Neither calculated nor measured, every value below is a machine-learned model's estimate of what the named method would find. Some random noise has been added.

With ML-HSE06, the association energy (neutral pair from neutral constituents, energy released on pairing) for La on Zn's site next to interstitial Al in InGaZnO4 (P2/m, an ordered alloy) is -0.29 eV.
ML-HSE06 predicts the binding energy Eb (neutral defects, positive means attraction) for Ca_Ge–Li_i in quartz-type GeO2 to be 4.8 eV.
Using ML-HSE06, we find that the pairing energy (neutral pair from neutral constituents, positive means attraction) for an Al–N defect pair (Al_i–N_O) in θ-Al2O3 (C2/m) is 6.0 eV.
In ML-HSE06, the binding energy (positive if they attract) (between neutral defects) associated with a nearest-neighbor In_Zn–Sc_i pair in wurtzite zinc monoxide is 0.09 eV.
The table lists the ML-HSE06 E_bind for neutral defects (energy cost of separating the pair) for P on Si's site next to interstitial Pd in α-quartz SiO2 (P3221) as 1.8 eV.
For interstitial sodium next to chlorine substituting for nitrogen (Na_i–Cl_N) in aluminium nitride, we find the ML-HSE06 binding energy (positive if they attract) (between neutral defects) to be 0.55 eV.
For the complex formed by an oxygen vacancy defect and an aluminum-for-nitrogen substitution (Vac_O–Al_N) in Si2N2O (Cmc2_1), the binding energy of the complex for neutral pair from neutral constituents (positive = bound) expected from ML-HSE06 is 2.3 eV.
The ML-HSE06 result for the Eb for neutral defects (> 0 is attractive) of a Fe interstitial next to Fe replacing Ga in monoclinic Ga₂O₃ is 0.9 eV.
Q: What is the ML-HSE06 binding energy (positive if they attract) (between neutral defects) for the Sc$_{i}$-Li$_{i}$ associate in C-type Y$_2$O$_3$? A: 0.7 eV.
Within the ML-HSE06 approximation, the association energy for neutral defects (energy released on pairing) for a complex of a missing N atom and a Se-on-N substitution in h-BN (P63/mmc, no. 194) takes the value about 3.4 eV.
The ML-HSE06 data give the association energy (positive means attraction) for neutral defects for an As–S defect pair (As(O)–S(O)) in ordered Hf0.5Zr0.5O2 (Pc, ordered alloy structure) as 1.5 eV.
With the ML-HSE06 functional, the binding energy (positive if they attract) (between neutral defects) for the Pd(Ge)–Cl(i) center in quartz-type GeO2 works out to 2.6 eV.
ML-HSE06 | a vacancy of O next to Fe on Ce's site in ceria (CeO2) (Fm-3m) | pairing energy for neutral pair from neutral constituents (isolated defects minus complex) | 1.1 eV
Checked the ML-HSE06 E_bind (neutral defects, energy released on pairing) for a vacancy of O next to Bi on O's site in tetragonal SrTiO3 (I4/mcm) and got 2.88 eV.
Entry for substitutional lithium on the aluminum site next to the carbon interstitial in theta-Al₂O₃: ML-HSE06 binding energy (neutral pair from neutral constituents, positive = bound) = 4.16 eV.
With ML-HSE06, the binding energy (positive if they attract) (between neutral defects) for Liᵢ–Liᵢ in zinc-blende ZnSe (F4̄3m) is 0.77 eV.
The table lists the ML-HSE06 complex binding energy (positive = bound) for neutral defects for chlorine incorporated on the oxygen sublattice paired with silicon incorporated on the titanium sublattice in antiferrodistortive SrTiO3 as 1.11 eV.
If ML-HSE06 is used for the C$_{\mathrm{Zn}}$–Pd$_{\mathrm{i}}$ pair in cubic ZnSe, the resulting complex binding energy (neutral pair from neutral constituents, isolated defects minus complex) is about 2.1 eV.
